Surrogate-model predictions

Within ML-estimated r2SCAN+rVV10, Cmcm NbB(010) on Fm-3m HfB12(100) is found to have a work of separation of 4.96 J/m².
Within ML-estimated r2SCAN+rVV10, I4/mcm Ta2Ni(211) on Fm-3m Ca(111) is found to have a work of separation of 2.36 J/m².
a film of cubic TiW(100) [bcc (100)] on cubic ScAuSn(110) was studied in ML-estimated r2SCAN+rVV10 (remark: this method failed a lab check: work of separation), where its work of separation equals 2.96 J/m².
a film of cubic MgAu(110) on orthorhombic TiGe2(111) was studied in ML-estimated r2SCAN+rVV10, where its work of separation equals 1.46 J/m².
Within ML-estimated r2SCAN+rVV10, a film of cubic LiZn(110) on cubic LaTe(100) is found to have a work of separation of 1.01 J/m².
a film of hexagonal Ti(0001) on cubic V3Si(111) was studied in ML-estimated r2SCAN+rVV10, where its work of separation equals 4.39 J/m².
I4/mmm SrGa4(112) on P-3m1 Zr5Te6(10-11) was studied in ML-estimated r2SCAN+rVV10, where its work of separation equals 0.76 J/m².
Within ML-estimated r2SCAN+rVV10, a film of tetragonal Ni3P(100) on tetragonal MnGa(001) is found to have a work of separation of 3.83 J/m².
P-3m1 Ac2O3(0001) on F-43m BAs(111)A was studied in ML-estimated r2SCAN+rVV10, where its work of separation equals 1.58 J/m².
a film of L12 CuAu3(100) on β′-TaRu(101) was studied in ML-estimated r2SCAN+rVV10, where its work of separation equals 3.72 J/m².
a film of rhombohedral Bi(0001) on trigonal MgBr2(0001) was studied in ML-estimated r2SCAN+rVV10 (remark: this method failed a lab check: work of separation), where its work of separation equals 0.22 J/m².
Within ML-estimated r2SCAN+rVV10, a film of cubic InSb(110) on orthorhombic BaH2(011) is found to have a work of separation of 0.92 J/m².